Surrogate-model predictions

alpha-Al2O3 (space group R-3c), Ta on Al's site next to interstitial Cu by surrogate DFT-HSE06 (remark: shallow levels aren't counted) => transition level above valence band (+1/0) 6.58 eV
GaN, complex formed by Fe substituting for Ga and Zr substituting for Ga by ML-estimated DFT-HSE06 (remark: shallow levels aren't counted) => transition level below conduction band (+1/0) 1.07 eV
monoclinic HfO₂ (space group #14), complex formed by Zr substituting for Hf and a Fe interstitial by ML-DFT-HSE06 (remark: shallow levels aren't counted) => transition level above valence band (+4/+3) 0.79 eV
Cu₂O (space group #224), complex formed by I substituting for O and a F interstitial by ML-DFT-HSE06 (remark: shallow levels aren't counted) => transition level below conduction band (0/-2) 0.14 eV
ZnTe, diffusion of the F_Te-V_Te complex, +3 charge state by surrogate DFT-r2SCAN => migration barrier 1.36 eV
cubic Y2O3 (space group Ia-3), Hf on Y's site next to interstitial Cu by ML-DFT-HSE06 (remark: shallow levels aren't counted) => transition level above valence band (-1/-2) 5.64 eV
ZrN (space group #225), diffusion of the I_Zr-V_Zr complex, rock-salt by ML-DFT-r2SCAN => migration barrier 3.69 eV
ceria (CeO₂), complex formed by La substituting for Ce and a Li interstitial by ML-estimated DFT-HSE06 => binding energy (positive if they attract) (La_Ce(+1) + Li_i(+1) → La_Ce–Li_i(+2)) 0.24 eV
Si, complex formed by substitutional Mg and a H interstitial by estimated DFT-HSE06 (remark: shallow levels aren't counted) => transition level below conduction band (+1/0) 0.96 eV
TiC (space group #225), diffusion of the Ga_C-V_C complex, rock-salt by surrogate DFT-r2SCAN => migration barrier 4.74 eV
zinc-blende ZnS (space group #216), complex formed by C substituting for Zn and a H interstitial by ML-predicted DFT-HSE06 (remark: shallow levels aren't counted) => transition level below conduction band (+1/-1) 1.14 eV
InP, complex formed by I substituting for P and O substituting for P by estimated DFT-HSE06 (remark: shallow levels aren't counted) => transition level above valence band (+2/+1) 0.89 eV
anatase TiO2 (space group I41/amd), B on Ti's site next to a vacancy of Ti by ML-DFT-HSE06 => binding energy (positive if they attract) (between neutral defects) 0.88 eV
hexagonal La₂O₃, complex formed by Al substituting for La and P substituting for La by ML-predicted DFT-HSE06 => binding energy (positive if they attract) (Al_La(0) + P_La(+2) → Al_La–P_La(+2)) 0.53 eV
Ge, complex formed by a Li interstitial and a Na interstitial by estimated DFT-HSE06 (remark: shallow levels aren't counted) => transition level above valence band (+2/0) 0.62 eV
α-quartz SiO₂, complex formed by Hf substituting for Si and a C interstitial by surrogate DFT-HSE06 (remark: shallow levels aren't counted) => transition level above valence band (+1/0) 3.35 eV
AlN, Siᵢ migration, +2 charge state by ML-predicted DFT-r2SCAN => migration barrier 1.35 eV
NiSi₂ (space group #225), Hᵢ migration, fluorite-type by surrogate DFT-r2SCAN => migration barrier 0.36 eV
2H-WSe2 (space group P63/mmc), Cl on Se's site next to Cu on W's site by ML-predicted DFT-HSE06 (remark: shallow levels aren't counted) => transition level above valence band (-1/-2) 1 eV
4H-SiC, complex formed by Be substituting for C and vanadium substituting for Si by ML-DFT-HSE06 (remark: shallow levels aren't counted) => transition level below conduction band (-1/-2) 0.6 eV
GaAs, complex formed by Ag substituting for Ga and Mg substituting for Ga by ML-DFT-HSE06 (remark: shallow levels aren't counted) => transition level above valence band (-1/-2) 0.47 eV
GaP, complex formed by N substituting for P and a Cl interstitial by estimated DFT-HSE06 => binding energy (positive if they attract) (Fermi level at mid-gap) 0.73 eV
rutile SnO₂, complex formed by Te substituting for O and a missing O atom by ML-DFT-HSE06 => binding energy (positive if they attract) (Te_O(+2) + v_O(+2) → Te_O–v_O(+4)) -0.12 eV
sinoite (Si₂N₂O), complex formed by an O antisite on the N site and Te substituting for N by estimated DFT-HSE06 (remark: shallow levels aren't counted) => transition level above valence band (0/-2) 5.33 eV
beta-Ga₂O₃, complex formed by N substituting for O and Sr substituting for Ga by ML-predicted DFT-HSE06 => binding energy (positive if they attract) (between neutral defects) 1.07 eV
C (space group #227), diffusion of the Se_C-V_C complex, diamond-cubic, +2 charge state by ML-predicted DFT-HSE06 => migration barrier 9.32 eV
HfZrO₄ (space group #7), complex formed by Sc substituting for Hf and Ta substituting for Zr, long-range-ordered alloy by surrogate DFT-HSE06 => binding energy (positive if they attract) (Sc_Hf(0) + Ta_Zr(+1) → Sc_Hf–Ta_Zr(+1)) 0.08 eV
h-BN, complex formed by Ca substituting for B and Ga substituting for B by estimated DFT-HSE06 => binding energy (positive if they attract) (between neutral defects) 0.57 eV
beta-Si₃N₄, complex formed by As substituting for Si and Mg substituting for Si by estimated DFT-HSE06 => binding energy (positive if they attract) (Fermi level at mid-gap) 1.39 eV
α-SnO, complex formed by Ge substituting for Sn and Mg substituting for Sn by ML-DFT-HSE06 => binding energy (positive if they attract) (Ge_Sn(0) + Mg_Sn(0) → Ge_Sn–Mg_Sn(0)) 0.08 eV
bixbyite In₂O₃ (space group #206), complex formed by Be substituting for In and Ga substituting for In by ML-predicted DFT-HSE06 => binding energy (positive if they attract) (Fermi level at mid-gap) -0.01 eV
CuAu-I ordered InGaAs₂, complex formed by Ta substituting for In and an O interstitial, long-range-ordered alloy by estimated DFT-HSE06 => binding energy (positive if they attract) (Ta_In(0) + O_i(0) → Ta_In–O_i(0)) 0.38 eV